Q: What does ML-DFT-r2SCAN give for LaNiPt (No. 187)?
A: The colour CIELAB (L*) is 78.6.